formula & space group & system & functional & formation energy of a close antisite pair [eV] \\
\hline
Ni2MgSiS4 & Pmn21 & Ni and Mg on each other's sites, charge: 0 & ML-r2SCAN meta-GGA & 0.4 \\
Fe3Ni & Pm-3n & Ni and Fe on each other's sites, charge: 0 & ML-r2SCAN meta-GGA & 0.1 \\
Zn2GaAsS2 & Cmc21 & As and Ga on each other's sites, charge: 0 & ML-r2SCAN meta-GGA & 3.0 \\
Cu4Se3 (copper selenide) & P6_3/m, hexagonal & Cu–Se exchange defect, charge: 0 & ML-r2SCAN meta-GGA & 2.2 \\
Ti3SiO8 & P3_221, trigonal & Ti–Si exchange defect, charge: 0 & ML-r2SCAN meta-GGA & 0.3 \\
Th-Pt-Be compound ThPt3Be & P4mm, tetragonal & Be–Th exchange defect, charge: 0 & ML-r2SCAN meta-GGA & 4.5 \\
AcIrS (actinium iridium sulfide) & P2_13, cubic & Ac–Ir exchange defect, charge: 0 & ML-r2SCAN meta-GGA & 5.6 \\
SrCo2Sn2 & C2/m & Sn and Co on each other's sites, charge: 0 & ML-r2SCAN meta-GGA & 1.6 \\
Sc3Ge2 & R-3 & Sc and Ge on each other's sites, charge: 0 & ML-r2SCAN meta-GGA & 4.2 \\
C7H14ClNO2 & P21/m & C and Cl on each other's sites, charge: 0 & ML-r2SCAN meta-GGA & 3.4 \\
MgAuAl & P-62m & Au and Al on each other's sites, charge: 0 & ML-r2SCAN meta-GGA & 1.0 \\
La-Mg-Zn compound LaMgZn & P-62m, hexagonal & Mg–Zn exchange defect, charge: 0 & ML-r2SCAN meta-GGA & 0.4 \\
chromium antimonate (CrSbO4) & Cmmm, orthorhombic & Cr–Sb exchange defect, charge: 0 & ML-r²SCAN+U & 1.4 \\
GaCrO3 (gallium chromium oxide) & Pnma, orthorhombic & Ga–Cr exchange defect, charge: 0 & ML-r2SCAN meta-GGA & 1.3 \\
Ti-Ta-Nb compound Ti3Ta2Nb7 & Immm, orthorhombic & Ta–Ti exchange defect, charge: 0 & ML-r2SCAN meta-GGA & -0.2 \\
LaY7O12 (lanthanum yttrium oxide) & I2_12_12_1, orthorhombic & La–Y exchange defect, charge: 0 & ML-r2SCAN meta-GGA & -0.1 \\